Estimates from a network trained on simulations for real and hypothetical materials.

Within ML-r²SCAN+rVV10, cubic AuPt7 [Fm-3m] is found to have a bulk modulus B_0 of 270 GPa. orthorhombic Sn5Cu2Ga5La12 [F222] was studied in ML-r²SCAN, where its bulk modulus B_0 equals 54 GPa. Within ML-HSE06, Rb3Y9Hf7ZrO31 [C2] is found to have an electronic contribution to the dielectric constant of 3.4. trigonal In3Nb3Hf10B4C7 [P-3m1] was studied in ML-r²SCAN, where its ρ(300 K) equals 25 micro-ohm cm. orthorhombic Pt2Mo6Sr3O15 [Immm] was studied in ML-r²SCAN, where its estimated bandgap energy equals 0.0 eV. single-layer HfS2 supported on NbSe2 was studied in ML-r²SCAN+rVV10, where its rigid work of separation equals 0.3 J m⁻². Within ML-r²SCAN, ScCo on Si (100), with Be segregation is found to have an areal energy density of the interface of -0.1 J m⁻². Within ML-r²SCAN, Cu on AlGaN2 (10-10) is found to have an areal energy density of the interface of 2.2 J m⁻². Within ML-PBEsol, tetragonal AlCu4Pd2Li(112) surface [P4/mmm] is found to have a work function φ of 4.5 eV. Ti2C (100) on a Bi4Ge3O12 (100) substrate was studied in ML-r²SCAN+rVV10 with HSE06 band edges (remark: this method failed a lab check), where its electron Schottky barrier equals 1.6 eV. In2O3-MgO-SnO2 glass (molar ratio 52.7:26:21.4) was studied in ML-r²SCAN+rVV10 (remark: a learned potential made the glass), where its formation energy E_f equals -1.9 eV/atom. Within ML-r²SCAN+rVV10, monoclinic C13H10NO2P [C2] is found to have a hole effective mass of 9 mₑ.